Estimated by a model fitted to DFT

formula; functional; remark; result
pentatitanium trisilicide (101̄0) [P6₃/mcm]/niobium diantimonide (001) [C2/m] interface; ML-predicted r2SCAN+rVV10; -; work of separation (WoS) 3.4 J m⁻²
R-3m Sb(0001) on R-3m NaTmS2(0001); ML-predicted r2SCAN+rVV10; this method failed a lab check: work of separation; work of separation (WoS) 0.3 J m⁻²
LaCuO₃(101̄4) [R3̄c]/zinc germanium phosphide (110) [I4̄2d] interface; ML-predicted r2SCAN+rVV10; this method failed a lab check: work of separation; work of separation (WoS) 2.7 J m⁻²
Pm-3n Mo3Ge(110) on R-3m KErS2(0001); ML-predicted r2SCAN+rVV10; this method failed a lab check: work of separation; work of separation (WoS) 0.5 J m⁻²
cobalt digermanide (110) [Cmce]/ZrMo₂(111) [Fd3̄m] interface; ML-predicted r2SCAN+rVV10; -; work of separation (WoS) 4.6 J m⁻²
film of niobium(110) on sinoite-type disilicon dinitride oxide (010); ML-predicted r2SCAN+rVV10; this method failed its lab check; interfacial cleavage energy 2.8 J m⁻²
Fm-3m Au(110) on I-43d Sc4C3(110); ML-predicted r2SCAN+rVV10; this method failed a lab check: work of separation; work of separation (WoS) 3 J m⁻²
P-62m TaN(10-10) on Fm-3m NaI(100); ML-predicted r2SCAN+rVV10; this method failed a lab check: work of separation; work of separation (WoS) 0.8 J m⁻²
YCu₅(101̄0) [P6/mmm]/manganese telluride (0001) [P6₃/mmc] interface; ML-predicted r2SCAN+rVV10; this method failed a lab check: work of separation; work of separation (WoS) 1.5 J m⁻²
film of CuAu(101) on Al-terminated 211 MAX-type Ti₂AlC(0001); ML-predicted r2SCAN+rVV10; this method has passed no lab check, and failed one on pairs that react; interfacial cleavage energy 2.8 J m⁻²
sodium(100) [Im3̄m]/indium monoselenide (0001) [R3m] interface; ML-predicted r2SCAN+rVV10; this method failed a lab check: work of separation; work of separation (WoS) 0.6 J m⁻²
cobalt monosilicide (100) [P2₁3]/Nb₃Al₂C(100) [P4₁32] interface; ML-predicted r2SCAN+rVV10; -; work of separation (WoS) 3.5 J m⁻²
Cu₃Au(110) [Pm3̄m]/PtIn₂(111) [Fm3̄m] interface; ML-predicted r2SCAN+rVV10; -; work of separation (WoS) 2.3 J m⁻²
Pm-3m BaMoO3(100) on P-3m1 Ag2F(10-10); ML-predicted r2SCAN+rVV10; -; work of separation (WoS) 1.9 J m⁻²
Zr₃AlN(001) [Cmcm]/titanium monosilicide (001) [Pnma] interface; ML-predicted r2SCAN+rVV10; -; work of separation (WoS) 2.9 J m⁻²
indium(001) [I4/mmm]/NdPt₂(110) [Fd3̄m] interface; ML-predicted r2SCAN+rVV10; -; work of separation (WoS) 2.5 J m⁻²
nickel(II) sulfide (112̄0) [R3m]/molybdenum diselenide (0001) [P6₃/mmc] interface; ML-predicted r2SCAN+rVV10; this method failed a lab check: work of separation; work of separation (WoS) 0.4 J m⁻²
rhodium silicide (111) [P2₁3]/potassium hexachloropalladate(IV) (111) [Fm3̄m] interface; ML-predicted r2SCAN+rVV10; this method failed a lab check: work of separation; work of separation (WoS) 1.5 J m⁻²
silicon(110) [Fd3̄m]/barium titanate (100) [P4mm] interface; ML-predicted r2SCAN+rVV10; -; work of separation (WoS) 1.5 J m⁻²
Pm-3m BaMoO3(100) on I-4 Cu2ZnSnSe4(100); ML-predicted r2SCAN+rVV10; this method failed a lab check: work of separation; work of separation (WoS) 1.1 J m⁻²
BaNb₇O₉(001) [P4/mmm]/barium peroxide (001) [I4/mmm] interface; ML-predicted r2SCAN+rVV10; this method failed a lab check: work of separation; work of separation (WoS) 0.9 J m⁻²
V₆C₅(0001) [P3₁12]/silver(111) [Fm3̄m] interface; ML-predicted r2SCAN+rVV10; -; work of separation (WoS) 2.8 J m⁻²
yttrium dodecaboride (110) [Fm3̄m]/cesium(110) [Im3̄m] interface; ML-predicted r2SCAN+rVV10; -; work of separation (WoS) 1.2 J m⁻²
copper(100) [Fm3̄m]/nickel monosilicide (011) [Pnma] interface; ML-predicted r2SCAN+rVV10; -; work of separation (WoS) 3 J m⁻²